# Surrogate-model predictions for real and hypothetical materials (not first-principles results)

[ML-r2SCAN] crystalline MoVN2/a-HfSiO4, with 2 O/nm² at the interface (remark: a learned potential made the glass): unrelaxed work of separation = 1.88 J/m²
[ML-r2SCAN] crystalline Nb3ZrC4/a-Al2O3, with 2 O/nm² at the interface (remark: a learned potential made the glass): unrelaxed work of separation = 2.79 J/m²
[ML-r2SCAN] Ni3Tc/a-HfO2 (remark: a learned potential made the glass): unrelaxed work of separation = 1.98 J/m²
[ML-r2SCAN] Zn3Ta/a-HfO2, with 7 O/nm² at the interface (remark: a learned potential made the glass): unrelaxed work of separation = 3.04 J/m²
[ML-r2SCAN] crystalline HfTi on amorphous HfO2 with 4.5 O/nm² between them (remark: a learned potential made the glass): unrelaxed work of separation = 3.70 J/m²
[ML-r2SCAN] MnTa on amorphous HfO2 (remark: a learned potential made the glass): unrelaxed work of separation = 3.28 J/m²
[ML-r2SCAN] Zr3Lu/a-HfO2 (remark: a learned potential made the glass): unrelaxed work of separation = 3.76 J/m²
[ML-r2SCAN] PtZr/a-HfSiO4 (remark: a learned potential made the glass): unrelaxed work of separation = 2.15 J/m²
[ML-r2SCAN] Sc3Mn on amorphous ZrO2 with 4.5 O/nm² between them (remark: a learned potential made the glass): unrelaxed work of separation = 4.38 J/m²
[ML-r2SCAN] crystalline MoNiC2/a-HfO2 (remark: a learned potential made the glass): unrelaxed work of separation = 1.50 J/m²
[ML-r2SCAN] Ca3Sn/a-SiO2 (remark: a learned potential made the glass): unrelaxed work of separation = 2.69 J/m²
[ML-r2SCAN] Ca3In/a-HfO2 (remark: a learned potential made the glass): unrelaxed work of separation = 2.84 J/m²